Surrogate-model predictions

Formula	Symmetry	System	Method	Result
monoclinic HfO2	P21/c	Hf vacancy paired with the Y_Hf substitutional defect at nearest-neighbour distance	ML-estimated HSE06	binding energy when E_F lies at the host's own trapped hole's level 0.16 eV
zinc-blende GaAs	-	Sc replacing a Ga atom beside Fe in place of one Ga atom	estimated HSE06	energy gain upon Fe_Ga(-1) + Sc_Ga(0) → Fe_Ga–Sc_Ga(-1) 0.05 eV